## ZnSe (001) covered by Ni4B3
ML-r2SCAN with HSE06 band edges results
remark: this method failed a lab check
electron barrier: 1.1 eV